* Nb11N14 (I-43m, #217), N vacancy migration, path: the easiest: ML-r2SCAN on a learned potential's paths migration energy 2.87 eV
* a-Ta0.8Nd0.2O2.3/GaN interface: ML-r2SCAN with hybrid band edges (remark: a learned potential made the glass; this method failed a lab check; 4f levels left out) conduction-band offset ΔE_c (Ta0.8Nd0.2O2.3 relative to GaN) 1.47 eV
* Li6In2PAtS8 (P-1, #2): ML-r2SCAN and r2SCAN+rVV10 high-frequency dielectric constant 4.41
* TiS3(001) [P2_1/m]/WSe2(0001) [P6_3/mmc] junction: ML-r2SCAN+rVV10 with HSE06 band edges valence-band edge of TiS3 above that of WSe2 -0.66 eV
* Ti5Ge2Si2 (Cmce), (100) surface: ML-r2SCAN meta-GGA work function φ 4.87 eV
* Y5Se2S5 (C2/m): ML-r2SCAN meta-GGA enthalpy of formation -2.32 eV atom⁻¹
* ZrNb/a-HfSiO4 interface: ML-r2SCAN meta-GGA (remark: a learned potential made the glass; this method failed a lab check) eWF 3.96 eV
* Na4WSe4S (Pnma, #62), (010) face, from the bulk band edges: ML-r2SCAN+rVV10 IP 4.90 eV
* Y2O2(CN2) (Fmmm), (110) surface: ML-r2SCAN meta-GGA specific surface energy 0.83 J m⁻²
* RbCdAsO4 (Pnma): ML-r2SCAN meta-GGA modulus of elasticity in shear 26.8 GPa
* RbSbSiO5 (Pna2_1, #33): ML-r2SCAN meta-GGA average linear thermal expansivity at T = 300 K 6.8 ×10⁻⁶ K⁻¹
* amorphous As66Sr24La10 oxide: ML-r2SCAN meta-GGA (remark: a learned potential made the glass) predicted band gap including tail states 3.50 eV